Calculated results with some random noise added

Crystal; Space group; System; Functional; Remark; Result
theta-Al2O3; C2/m; 1NN complex of the O monovacancy with N substituting for O; approximate HSE06; -; binding energy of the complex formed via N_O(-1) + v_O(+2) → N_O–v_O(+1) 1.64 eV
ZrO2; P21/c; Ge(Zr) diffusing via V(Zr), q = -4, monoclinic; approximate r2SCAN; -; rate-limiting migration barrier (along [0 0 1]) 3.07 eV
diamond cubic Si; Fd-3m; complex of an extra N atom between lattice sites and C occupying one Si site at nearest-neighbour separation; approximate HSE06; -; pair binding energy for a Fermi level at the valence band's top 1.19 eV
beta-Ga2O3; C2/m; nearest-neighbor pair of Ti on the Ga site and a F_O substitution; approximate HSE06; -; complex binding energy with E_F at the conduction band's bottom 0.43 eV
monoclinic HfO2; -; Mg on Hf's site next to Zr on Hf's site; approximate HSE06; -; transition level above valence band (0/-2) 1.17 eV
wurtzite AlN; P63mc; O_N-O_N pair; approximate HSE06; -; binding energy evaluated at the conduction band's bottom 0.66 eV
4H-SiC; -; Al_Si-V_C pair; approximate HSE06; -; transition level above valence band (-1/-2) 3.27 eV
hexagonal BN; -; C_N-Si_B complex; approximate HSE06; C_N–Si_B(-2) may not be converged; distance of the 0/-2 level below the conduction band 0.8 eV
wurtzite GaN; -; single C atom replacing N and C substituting for N side by side; approximate HSE06; -; +2/-1 ionization level above the VBM 0.98 eV
MgO; Fm-3m; complex of Ti at a Mg site and the O vacancy; approximate HSE06; Ti_Mg–v_O(+4) may not be converged; ε(+4/+3) − E_V 1.59 eV
wurtzite ZnO; -; Li on Zn's site next to Si on Zn's site; approximate HSE06; Li_Zn probably holds its hole too weakly here; association energy for Li_Zn(-1) + Si_Zn(+2) → Li_Zn–Si_Zn(+1) 0.85 eV
TiO2; P42/mnm; substitutional Zr on the Ti sublattice diffusing with a Ti vacancy [-4], rutile; approximate r2SCAN; -; rate-limiting migration barrier (along [0 0 1]) 2.47 eV
HfZrO4; Pc; interstitial H and Ti on the Hf sublattice on neighbouring sites, an ordered alloy; approximate HSE06; -; location of ε(+2/+1) above the valence band edge 0.88 eV
LaAlO3; R-3c; Fe migration by the interstitial mechanism, rhombohedral, charge +3, unpaired electrons: 3; approximate HSE06; -; migration barrier (along [1 2 -1]) 2.48 eV